Estimated by a model fitted to DFT

| Compound | Symmetry | System | Functional | Remark | Result |
|---|---|---|---|---|---|
| zinc-blende GaAs | F-43m | Al_Ga-V_Ga complex | ML-HSE06 | shallow levels aren't counted | ε(-2/-3) referenced to the valence band edge 0.74 eV |
| rhombohedral LaAlO3 | R-3c | Br-on-O substitution in the first coordination shell of the Ca_La substitutional defect | ML-predicted HSE06 | shallow levels aren't counted | transition level above valence band (+2/0) 0.58 eV |